Task: estimate the ML-r²SCAN result for glassy AgTeSe (atomic ratio Ag:Te:Se = 7:35:58) (remark: a learned potential made the glass).
Answer: static dielectric constant 24.9

Q: What does ML-r²SCAN with HSE06's shift give for amorphous Si79Al21 oxynitride with 42% N (remark: a learned potential made the glass; this method failed a lab check)?
A: The predicted Tauc gap is 5.36 eV.

Task: estimate the ML-HSE06 + spin-orbit coupling result for InAs/GaP0.1875Sb0.8125 on InP(001) (remark: this method failed a lab check).
Answer: electron barrier from the first layer into the second 0.95 eV

Task: estimate the ML-r²SCAN result for Ba₇In₄HfTa₄O₂₄ [R3m].
Answer: bulk modulus 161 GPa

Task: estimate the ML-r²SCAN+rVV10 result for NiSi₂(110) covered by AgMg(110) (remark: this method failed a lab check).
Answer: work of separation 2.06 J/m²

Q: What does ML-r²SCAN with HSE06 band edges give for a Mg substitutional on Cu in wurtzite-stannite copper zinc silicon selenide (growth conditions most conducive to defect formation) (remark: further charges may be stable)?
A: The formation energy with Fermi level in mid gap is 0.94 eV.

Task: estimate the ML-r²SCAN result for the neutral C vacancy in C₁₂H₁₆N₂O₄ [C2/c] (at the C-rich extreme).
Answer: formation energy 0.37 eV

Q: What does ML-r²SCAN+rVV10 with HSE06 band edges give for TaMoN(001)/WS₂(0001) (remark: this method failed a lab check)?
A: The electron barrier is 0.31 eV.